Estimated by a model fitted to DFT

[estimated HSE06] wurtzite GaN (space group P63mc), extra Be atom between lattice sites next to a vacant Ga site (remark: shallow levels aren't counted): transition level above valence band (0/-1) = 1.52 eV